Rough figures, taken from calculations and perturbed at random

At the approximate HSE06 level, Sc incorporated on the Zr sublattice next to N incorporated on the O sublattice in baddeleyite (zirconium(IV) oxide) shows a transition level below conduction band (+1/-2) of 2.63 eV. At the approximate HSE06 level, Al on Si's site next to Se on Si's site in diamond cubic Si (Fd-3m) shows a binding energy (positive if they attract) (Al_Si(-1) + Se_Si(+2) → Al_Si–Se_Si(+1)) of 1.78 eV. According to approximate HSE06, Li migration by the interstitial mechanism in GeO2 (P3121) (α-quartz, charge +1) has a migration barrier (along [0 0 1]) of 0.3 eV. According to approximate HSE06, interstitial N next to C incorporated on the Ga sublattice in hexagonal gallium mononitride has a transition level above valence band (+2/+1) of 0.81 eV. At the approximate HSE06 level, a vacant O site next to C incorporated on the Al sublattice in α-aluminum(III) oxide (remark: C_Al–v_O can rearrange into a lower defect) shows a binding energy (positive if they attract) (C_Al(+1) + v_O(0) → C_Al–v_O(+1)) of 2.15 eV. According to approximate HSE06, In interstitial migration in monoclinic hafnium(IV) oxide (charge state +1) has a migration barrier (within the (1 0 0) plane) of 2.08 eV. According to approximate HSE06, an interstitial F atom next to N incorporated on the O sublattice in indium gallium zinc oxide (P2/m) (an ordered alloy) (remark: N_O–F_i(0) can rearrange into a lower defect; the host may rearrange around N_O–F_i(0); N_O–F_i can rearrange into a lower defect; F_i can rearrange into a lower defect) has a binding energy (positive if they attract) (between neutral defects) of 0.83 eV. At the approximate HSE06 level, Y incorporated on the Ti sublattice next to Nb incorporated on the Ti sublattice in anatase titanium(IV) oxide (I41/amd) (remark: the host may rearrange around Nb_Ti–Y_Ti(+2); the host may rearrange around Y_Ti(+1)) shows a binding energy (positive if they attract) (Nb_Ti(+1) + Y_Ti(+1) → Nb_Ti–Y_Ti(+2)) of -0.09 eV. According to approximate HSE06, Si incorporated on the Ga sublattice next to N incorporated on the O sublattice in β-gallium sesquioxide (remark: the host may rearrange around N_O–Si_Ga(+6); N_O–Si_Ga(+6) may not be converged; N_O–Si_Ga(+5) is lower with its parts further apart; N_O–Si_Ga(+5) has rearranged away from the named sites; the host may rearrange around N_O–Si_Ga(+5); N_O–Si_Ga(+5) may not be converged) has a transition level above valence band (+6/+5) of 0.61 eV. According to approximate HSE06, an interstitial H atom next to N incorporated on the C sublattice in β-carborundum has a binding energy (positive if they attract) (N_C(+1) + H_i(+1) → N_C–H_i(+2)) of -0.87 eV. According to approximate r2SCAN, Zr interstitial migration in zinc-blende gallium monoarsenide (charge state +1, unpaired electrons: 3) (remark: If the spin changes on the way, to 1 unpaired electrons, the barrier in r2SCAN could be as low as 1.26 eV) has a migration barrier (in all three dimensions) of 1.64 eV. According to approximate HSE06, substitutional S next to substitutional Ge in carbon (Fd-3m) has a transition level below conduction band (+2/+1) of 2.78 eV. According to approximate HSE06, B on Si's site next to interstitial H in beta-Si3N4 (P63/m) has a binding energy (positive if they attract) (between neutral defects) of 4.32 eV. According to approximate HSE06, antisite Si on the Hf sublattice next to F incorporated on the O sublattice in hafnium(IV) silicate (I41/amd) has a transition level above valence band (+2/+1) of 0.62 eV. At the approximate HSE06 level, C on Si's site next to Mg on Si's site in α-quartz SiO2 (P3221) (remark: C_Si–Mg_Si(+2) can rearrange into a lower defect; the host may rearrange around C_Si–Mg_Si(+2); C_Si–Mg_Si can rearrange into a lower defect; the host may rearrange around Mg_Si(+1); a lower state of Mg_Si(+1) may be missing) shows a binding energy (positive if they attract) (C_Si(+1) + Mg_Si(+1) → C_Si–Mg_Si(+2)) of 1.25 eV. According to approximate r2SCAN, As interstitial migration in diamond-cubic germanium (charge state 0, unpaired electrons: 1) has a migration barrier (in all three dimensions) of 0.32 eV.